Predictions of a model fitted to DFT

amorphous 69.3SiO2-18.3K2O-12.4P2O5 (mol%); ML-r2SCAN+rVV10 (remark: a learned potential made the glass); density 2.29 g cm⁻³
a-Si0.71B0.21Al0.08O0.506N0.899; ML-r2SCAN+rVV10 (remark: a learned potential made the glass); density 2.71 g cm⁻³
amorphous 36In2O3-52.9SiO2-11Ga2O3 (mol%); ML-r2SCAN+rVV10 (remark: a learned potential made the glass); density 4.96 g cm⁻³
amorphous Fe68Si32 oxide; ML-r2SCAN+rVV10 (remark: a learned potential made the glass); density 3.90 g cm⁻³
amorphous 37.9Al2O3-62.1ZnO (mol%); ML-r2SCAN+rVV10 (remark: a learned potential made the glass); density 4.02 g cm⁻³
amorphous 83.6HfO2-5.8Y2O3-10.6SiO2 (mol%); ML-r2SCAN+rVV10 (remark: a learned potential made the glass); density 8.36 g cm⁻³
amorphous 66.3Ta2O5-14.4P2O5-11.5Na2O-7.7WO3 (mol%); ML-r2SCAN+rVV10 (remark: a learned potential made the glass); density 6.27 g cm⁻³
amorphous Ba53Ta47 oxide; ML-r2SCAN+rVV10 (remark: a learned potential made the glass); density 6.48 g cm⁻³
amorphous 48.6Bi2O3-34.9La2O3-16.5SiO2 (mol%); ML-r2SCAN+rVV10 (remark: a learned potential made the glass); density 7.08 g cm⁻³
a-Zr16In7Ga72Te5; ML-r2SCAN+rVV10 (remark: a learned potential made the glass); density 6.41 g cm⁻³
amorphous Ge36Sb24Se40; ML-r2SCAN+rVV10 (remark: a learned potential made the glass); density 5.14 g cm⁻³
amorphous 44.3ZnO-42GeO2-13.6In2O3 (mol%); ML-r2SCAN+rVV10 (remark: a learned potential made the glass); density 5.47 g cm⁻³
a-Ca0.52Ge0.48O1.269N0.141; ML-r2SCAN+rVV10 (remark: a learned potential made the glass); density 3.86 g cm⁻³
amorphous 49.1Al2O3-36.1Ta2O5-14.8ZrO2 (mol%); ML-r2SCAN+rVV10 (remark: a learned potential made the glass); density 5.70 g cm⁻³
amorphous 69.9SiO2-22.6CaO-7.5Al2O3 (mol%); ML-r2SCAN+rVV10 (remark: a learned potential made the glass); density 2.54 g cm⁻³
amorphous Si57Al43 oxynitride with 67% N; ML-r2SCAN+rVV10 (remark: a learned potential made the glass); density 3.01 g cm⁻³
amorphous 74.8In2O3-12.1Al2O3-13.1SnO2 (mol%); ML-r2SCAN+rVV10 (remark: a learned potential made the glass); density 6.49 g cm⁻³
amorphous Mg61W39 oxide; ML-r2SCAN+rVV10 (remark: a learned potential made the glass); density 5.18 g cm⁻³
amorphous 40HfO2-39MgO-21SiO2 (mol%); ML-r2SCAN+rVV10 (remark: a learned potential made the glass); density 5.97 g cm⁻³
a-La0.65B0.19Si0.16O0.79N0.527; ML-r2SCAN+rVV10 (remark: a learned potential made the glass); density 5.49 g cm⁻³
amorphous Cu47Si40Ti7Y6 oxide; ML-r2SCAN+rVV10 (remark: a learned potential made the glass); density 3.82 g cm⁻³
amorphous Ca81Hf11Fe8; ML-r2SCAN (remark: a learned potential made the glass); density 2.30 g cm⁻³
amorphous 74.2ZrO2-21.4Al2O3-4.4B2O3 (mol%); ML-r2SCAN+rVV10 (remark: a learned potential made the glass); density 4.66 g cm⁻³
amorphous 41.7SnO2-39.3MgO-14.3Al2O3-4.8Ga2O3 (mol%); ML-r2SCAN+rVV10 (remark: a learned potential made the glass); density 4.83 g cm⁻³
a-Ti0.71Ta0.29O1.81N0.224; ML-r2SCAN+rVV10 (remark: a learned potential made the glass); density 5.47 g cm⁻³
amorphous Zn94Nb6 oxynitride with 43% N; ML-r2SCAN+rVV10 (remark: a learned potential made the glass); density 5.41 g cm⁻³
amorphous Sr50Al50 oxynitride with 50% N; ML-r2SCAN+rVV10 (remark: a learned potential made the glass); density 3.97 g cm⁻³
Sb27As6Ag67 metallic glass; ML-r2SCAN+rVV10 (remark: a learned potential made the glass); density 8.44 g cm⁻³
Fe82La11Zr7 metallic glass; ML-r2SCAN (remark: a learned potential made the glass); density 7.22 g cm⁻³
amorphous Si54Ca39Al7 oxynitride with 43% N; ML-r2SCAN+rVV10 (remark: a learned potential made the glass); density 2.90 g cm⁻³
amorphous Hf64W36 oxynitride with 7% N; ML-r2SCAN+rVV10 (remark: a learned potential made the glass); density 7.94 g cm⁻³
amorphous 53Al2O3-35La2O3-12Ta2O5 (mol%); ML-r2SCAN+rVV10 (remark: a learned potential made the glass); density 5.21 g cm⁻³